Machine-learning estimates, not calculations

Formula	Space group	Case	Theory	Kinetic barrier to long-range diffusion [eV]
AlAs	F-43m	N_As with a neighbouring V_As in the -3 charge state, zinc-blende	estimated r2SCAN	2.73